Predictions of a model fitted to DFT for real and hypothetical materials (not simulated directly)

ML-r2SCAN+U gives InV(PO4)2(OH)2 (P-1) an electron density-of-states effective mass of 9.6 m₀.
ML-r2SCAN+U predicts that W4O4(CrO4)5 (P-6m2) has an electron density-of-states effective mass of 7.8 m₀.